| formula | symmetry | theory | imaginary dielectric function ε_2 (interband only) at 1 eV |
|---|---|---|---|
| AlAuCuTi | #216 | ML-r²SCAN | 25 |
| La2Ca2Mg3N5 | P-6m2 | ML-r²SCAN | 1.8 |
| BaAl3Si | I4mm | ML-r²SCAN | 24 |
| InAgIr5 | #123 | ML-r²SCAN | 64 |